Zn3SeS2 in I-4m2 / ML-HSE06 hybrid DFT / high-frequency dielectric constant ε_∞: 5.48